| Compound | Symmetry | Case | Method | Remark | (-1/0) charge transition level above the VBM [eV] |
|---|---|---|---|---|---|
| MgZnSb4 | P2_1/c, No. 14 | Zn on the Sb site | ML-HSE06 | further charges may be stable | 0.38 |
| ZnAlAsTe | R3m, No. 160 | As on the Te site | ML-r2SCAN+rVV10 with HSE06 band edges | further charges may be stable | 0.10 |
| Na2Zn8Cd7S16 | P-31m | Cu on Zn's site | ML-r2SCAN with HSE06 band edges | further charges may be stable | 1.01 |
| MgSiAsP | Cc, No. 9 | missing P atom | ML-HSE06 | further charges may be stable | 1.25 |
| MgZnTe2 | I-42d, No. 122 | N atom occupying a Te lattice site | ML-r2SCAN+rVV10 with HSE06 band edges | further charges may be stable | 0.18 |
| Ag2Ge4O9 | C2/m | Ag vacancy | ML-r2SCAN with HSE06 band edges | further charges may be stable | 1.00 |
| Zn3Cu6Ge3Te8S4 | Pmn2_1, No. 31 | missing S atom | ML-r2SCAN with HSE06 band edges | further charges may be stable | 0.60 |
| RaSr3Zr4O12 | P4/mmm, No. 123 | native O interstitial | ML-r2SCAN with HSE06 band edges | further charges may be stable | 2.10 |
| AuInGeTe4 | I-4 | Ge vacancy | ML-r2SCAN with HSE06 band edges | further charges may be stable | 0.57 |
| NaGa2AsSe2 | I-4m2, No. 119 | missing Na atom | ML-HSE06 | further charges may be stable | 0.27 |
| InGa2Sb3 | Cc, No. 9 | Mg atom occupying an In lattice site | ML-DD-RSH-CAM | further charges may be stable | 0.00 |
| wurtz-stannite Cu2CdSiSe4 | - | Li atom occupying a Cd lattice site | ML-HSE06 | further charges may be stable | 0.06 |